These calculated values have been blurred a little, so none is exact.

For the metastable ε(2+/+) − E_v for B_Mg-H_i in magnesia, the approximate HSE06 value is about 3.8 eV.
For the VBM of Zn0.125Mg0.875S relative to ZnS0.75Se0.25 for Zn0.125Mg0.875S/ZnS0.75Se0.25 on Zn0.125Mg0.875S(001), the approximate HSE06 + spin-orbit coupling value is about -1.2 eV.
The predicted VBM of CdI2 relative to CF for the 2D heterostructure CF/CdI2 (remark: this method failed a lab check: barrier for holes), using approximate r²SCAN+rVV10 with HSE06 band edges, is 2.28 eV.
Next is diffusion of Ga-site Fe via Ga vacancies in gallium(III) nitride (3- charge state, unpaired electrons: 5), where approximate r2SCAN puts the three-dimensional diffusion barrier (upper limit) at 1.95 eV.
The table lists the approximate r²SCAN (VASP, relaxed) energy of segregation from the bulk for Al_Ge at the a-Ni0.50Ge0.50/Ge contact (sample 3, plane 1, site 4, neighbours: 2 Ni, 2 Ge) as -0.4 eV.
The approximate r2SCAN functional places the ε(+/-) − E_v for interstitial F next to interstitial O in 4H-SiC (P63mc) at 0.4 eV.
